Machine-learning estimates for materials that may not exist (not simulated directly).

compound  symmetry  system  functional  ionization energy [eV]
ordered SnZr0.5Ti0.5O3(101) surface  No. 99  from the bulk band edges  ML-r2SCAN  5.3
Ba4Ga6O13(100) surface  No. 45  from the bulk band edges  ML-r2SCAN  5.8
potassium bromate (KBrO3)  No. 62  (010) face, from the bulk band edges  ML-r2SCAN  7.0
FeBr2·2H2O(110) surface  No. 12  from the bulk band edges  ML-r²SCAN+U+rVV10  6.0
YHAt2(11-20) surface  No. 194  from the bulk band edges  ML-HSE06  5.8
La12Sb3AsO28(10-1) surface  No. 12  from the bulk band edges  ML-r2SCAN  5.2
AlSbSe3(130) surface  No. 36  from the bulk band edges  ML-r²SCAN+rVV10  5.6
ordered MgTe0.875Se0.125(110) surface  No. 216  from the bulk band edges  ML-r²SCAN+rVV10  6.2
BaAgTeF  P4/nmm  (101) surface, from the bulk band edges  ML-r2SCAN  3.9
K4W2O6S2·3H2O(110) surface  No. 15  from the bulk band edges  ML-HSE06  6.6
CaTi2O4(021) surface  No. 63  from the bulk band edges  ML-r²SCAN+U  3.6
barium dioxide (BaO2)  No. 62  (201) face, from the bulk band edges  ML-r2SCAN  3.5
Sr3GaPS7  Pnma  (001) surface, from the bulk band edges  ML-r²SCAN+rVV10  5.8
VIrGe(110) surface  No. 216  from the bulk band edges  ML-r2SCAN  4.7
Sr3Al3NbGe2O14(10-10) surface  No. 150  from the bulk band edges  ML-r2SCAN  7.2
Zn3GeRuRhO8(001) surface  No. 12  from the bulk band edges  ML-r2SCAN  4.9
Mg3Zn12SiSe16(001) surface  No. 119  from the bulk band edges  ML-r2SCAN  4.7
La2TiO2S3(010) surface  No. 62  from the bulk band edges  ML-HSE06  6.3
Fr3MnCl5(101) surface  No. 140  from the bulk band edges  ML-HSE06  6.9
Mg2CdCoTePbO8  Imma  (121) surface, from the bulk band edges  ML-HSE06  6.2
C5H6Ag3NaO7(11-1) surface  No. 11  from the bulk band edges  ML-HSE06  6.1
nickel(II) niobate (NiNb2O6)  No. 136  (110) face, from the bulk band edges  ML-r²SCAN+U  7.7
FrCuTe3Se(100) surface  No. 19  from the bulk band edges  ML-HSE06  4.7
ordered CdGeSb1.5P0.5(100) surface  No. 5  from the bulk band edges  ML-r2SCAN  4.7